Estimates for ideal, clean interfaces

## Ag(110) (Fm-3m)/Ti2GaN(10-11) (P63/mmc) interface
estimated r2SCAN+rVV10 results
work of separation: 1.9 J/m²

## Yb(100) (Fm-3m)/SrRuO3(010) (Pnma) interface
estimated r2SCAN+rVV10 results
work of separation: 4.4 J/m²

## RuAl(110)–MgO(110) interface
estimated r2SCAN+rVV10 results
remark: this method failed a lab check: a work of adhesion's change between two substrates
work of separation: 2.2 J/m²

## Nb2C(100) (Pnma)/Ba2TiO4(001) (P21/c) interface
estimated r2SCAN+rVV10 results
remark: this method failed a lab check: work of separation
work of separation: 1.6 J/m²

## ZrB2(11-20) (P6/mmm)/Bi(0001) (R-3m) interface
estimated r2SCAN+rVV10 results
work of separation: 1.3 J/m²

## AlN(11-20) (P63mc)/ScAl3N4(010) (Cm) [wurtzite (11-20)] interface
estimated r2SCAN+rVV10 results
work of separation: 4.6 J/m²

## Cu(111) (Fm-3m)/ZrGeO4(103) (I41/a) interface
estimated r2SCAN+rVV10 results
remark: this method failed a lab check: work of separation
work of separation: 1.4 J/m²

## LaNi2(111) (Fd-3m)/Ta2AlC(0001) (P63/mmc) interface
estimated r2SCAN+rVV10 results
work of separation: 3.2 J/m²

## ZrTe3(10-1) (P21/m)/Ta2AlC(0001) (P63/mmc) interface
estimated r2SCAN+rVV10 results
work of separation: 2.8 J/m²

## ScRh3(100) (Pm-3m)/NbC(100) (Fm-3m) interface
estimated r2SCAN+rVV10 results
work of separation: 3.6 J/m²

## Ti3Ge(110) (I-4)/CoGa(110) (Pm-3m) interface
estimated r2SCAN+rVV10 results
work of separation: 3.3 J/m²

## Cmcm Sr2Ta2O7(010) on Pnma CaZrO3(010)
estimated r2SCAN+rVV10 results
work of separation: 1.3 J/m²

## LuMg(111) (Pm-3m)/SrF2(111) (Fm-3m) interface
estimated r2SCAN+rVV10 results
remark: this method failed a lab check: work of separation
work of separation: 0.8 J/m²

## Bi3Se4(0001) (R-3m)/MoN(11-20) (P63mc) interface
estimated r2SCAN+rVV10 results
work of separation: 2 J/m²

## PtSi(101) (Pnma)/BaMoO4(101) (I41/a) interface
estimated r2SCAN+rVV10 results
remark: this method failed a lab check: work of separation
work of separation: 0.6 J/m²

## Al(001)–Al-terminated Nb2AlC(0001) interface
estimated r2SCAN+rVV10 results
remark: this method has passed no lab check, and failed one on pairs that react
work of separation: 2.5 J/m²

## P42/nmc HfO2(100) on Fd-3m Ca2Ta2O7(110)
estimated r2SCAN+rVV10 results
work of separation: 1.9 J/m²

## Fm-3m NbN(100) on Immm Na2PtO2(010)
estimated r2SCAN+rVV10 results
remark: this method failed a lab check: work of separation
work of separation: 1.5 J/m²

## MoB(001) (I41/amd)/BaS3(001) (P-421m) interface
estimated r2SCAN+rVV10 results
remark: this method failed a lab check: work of separation
work of separation: 1.5 J/m²

## Cmcm NiB(010) on I4/mmm La2O2Te(103)
estimated r2SCAN+rVV10 results
remark: this method failed a lab check: work of separation
work of separation: 1.2 J/m²

## PtSe2(0001) (P-3m1)/LaPb3(100) (Pm-3m) interface
estimated r2SCAN+rVV10 results
work of separation: 1.1 J/m²

## YGe3(010) (Cmcm)/Cd(0001) (P63/mmc) interface
estimated r2SCAN+rVV10 results
work of separation: 1.7 J/m²

## Ni3P(110) (I-4)/InGaO3(10-10) (P63/mmc) interface
estimated r2SCAN+rVV10 results
remark: this method failed a lab check: work of separation
work of separation: 1.2 J/m²

## Y2C(0001) (R-3m)/TiAl(001) (P4/mmm) interface
estimated r2SCAN+rVV10 results
work of separation: 2.7 J/m²

## InSiTe3(0001) (P-31m)/BAs(111)B (F-43m) interface
estimated r2SCAN+rVV10 results
work of separation: 0.4 J/m²

## P63/mmc Ti2AlN(10-10) on P21/c Bi2O3(010)
estimated r2SCAN+rVV10 results
remark: this method failed a lab check: work of separation
work of separation: 1.1 J/m²

## TaMoN(001) (P4/nmm)/Sr4As2O(101) (I4/mmm) interface
estimated r2SCAN+rVV10 results
remark: this method failed a lab check: work of separation
work of separation: 0.9 J/m²

## V5Si3(100) (I4/mcm)/Ba2ZnAs2(010) (Ibam) interface
estimated r2SCAN+rVV10 results
remark: this method failed a lab check: work of separation
work of separation: 1.7 J/m²

## CaP(10-10) (P-62m)/LaCrO3(100) (Pnma) interface
estimated r2SCAN+rVV10 results
work of separation: 1.6 J/m²

## Y2BiO2(101) (I4/mmm)/CaMoO4(001) (I41/a) interface
estimated r2SCAN+rVV10 results
remark: this method failed a lab check: work of separation
work of separation: 1.1 J/m²

## Mg3P2(110) (Ia-3)/BeS(110) (F-43m) interface
estimated r2SCAN+rVV10 results
work of separation: 0.6 J/m²

## NbSe3(10-1) (P21/m)/CuInS2(101) (I-42d) interface
estimated r2SCAN+rVV10 results
remark: this method failed a lab check: work of separation
work of separation: 0.3 J/m²